Crystal; Symmetry; Functional; Remark; Result
amorphous B0.6P0.4O1.9/4H-SiC; -; ML-r2SCAN with hybrid band edges; "a learned potential made the glass; this method failed a lab check"; electron tunneling barrier 4.42 eV
β-Al1.5In0.25Ga0.25O3/β-Al0.75In0.25GaO3 heterojunction on β-Al0.75Ga1.25O3(010); -; an ML model of a dielectric-dependent hybrid+SOC; this method failed a lab check; ΔEv (β-Al1.5In0.25Ga0.25O3 relative to β-Al0.75In0.25GaO3) -0.23 eV
CdS/In0.4375Al0.5625As0.625P0.375 heterojunction on InP(110); -; ML-HSE06+SOC; this method failed a lab check; ΔEv (CdS relative to In0.4375Al0.5625As0.625P0.375) -1.11 eV
amorphous SiO2/HfO2 interface modified by an oxide layer of 50 at.% Eu and 50 at.% Ho on a cation basis; -; ML-r2SCAN meta-GGA; "a learned potential made the glass; this method failed a lab check; the HfO2 is largely crystalline"; change in threshold voltage -0.395 V
amorphous Hf28.1Si4.1Mg1.7O66.1; -; ML-r2SCAN meta-GGA; a learned potential made the glass; low-frequency dielectric constant 16.6
ML PdSe2 in contact with MoSi2(110); -; ML-r2SCAN+rVV10 with HSE06 band edges; this method failed a lab check; n-type Schottky barrier height 0.82 eV
Pd6YNaSe8; P2_12_12_1, orthorhombic; ML-r2SCAN meta-GGA; -; bulk modulus K 62 GPa
In0.25Ga0.75Sb/InP0.4375Sb0.5625 heterojunction on InAs(001); -; ML-HSE06+SOC; this method failed a lab check; ΔEv (In0.25Ga0.75Sb relative to InP0.4375Sb0.5625) 0.30 eV